# ML estimates for materials that may not exist (not simulated directly)

When In0.125Ga0.875As/AlP0.875Sb0.125 on Zn0.625Cd0.375Se(001) is calculated with ML-HSE06 with spin–orbit coupling (remark: this method failed a lab check), the valence band offset of In$_{0.125}$Ga$_{0.875}$As with respect to AlP$_{0.875}$Sb$_{0.125}$ is 0.5 eV.

When Y9Ni3SbO18 in P63/mcm is calculated with ML-DFT-r2SCAN, the E$_{form}$ is -3.1 eV per atom.

We ran ML-r2SCAN+rVV10 on the Sc$_{2}$O$_{2}$S (0001) (P6$_{3}$/mmc)/Na$_{2}$O (110) (Fm$\bar{3}$m) interface (remark: this method failed a lab check) and found that its interfacial work of separation is 1.0 J/m².

We ran ML-r2SCAN+rVV10 on bilayer SiTe$_{2}$ (remark: this method failed a lab check) and found that its work of adhesion is 0.30 J/m².

When VPd$_{4}$Cu$_{3}$ in Im$\bar{3}$m, no. 229 is calculated with ML-DFT-r2SCAN, the K$_{0}$ is 174 GPa.

When CaV$_{2}$O$_{6}$ in P$\bar{1}$, no. 2 is calculated with ML-HSE06, on the structure from r2SCAN, the electronic part of the relative permittivity (ε$_{el}$) is 3.9.

When LaSc$_{5}$In$_{3}$ in P$\bar{6}$2m, no. 189 is calculated with ML-DFT-r2SCAN, the Drude plasma frequency calculated with r2SCAN is 1.9 eV.

We ran ML-r2SCAN+rVV10 on amorphous Hf69Si16Ni15 oxide (remark: a learned potential made the glass) and found that its mass density is 8.0 g/cm^3.